Rough figures, taken from calculations and perturbed at random.

Approximate hybrid DFT (HSE06) | a N dopant on an O site paired with a Cl dopant on an O site in corundum (aluminium oxide) | transition level below conduction band (+1/0) | about 5.38 eV
Q: What is the approximate hybrid DFT (HSE06) transition level below conduction band (+1/0) for a Be dopant on an Al site paired with a B dopant on an Al site in wurtzite aluminum nitride (P63mc, No. 186) (remark: the host may rearrange around B_Al–Be_Al(+1))? A: about 5.27 eV.
For a Mn dopant on a Ga site paired with a Ca dopant on a Ga site in wurtzite gallium(III) nitride (P63mc, No. 186), the transition level below conduction band (0/-1) at the approximate hybrid DFT (HSE06) level of theory is 1.9 eV.
The approximate hybrid DFT (HSE06) value of the transition level below conduction band (0/-1) for a Si dopant on a Hf site paired with a Lu dopant on a Hf site in m-hafnium dioxide is about 4.88 eV.
The approximate hybrid DFT (HSE06) transition level below conduction band (+2/+1) for a Ti dopant on an Al site paired with a Ge dopant on an Al site in wurtzite aluminum nitride is 3.02 eV.
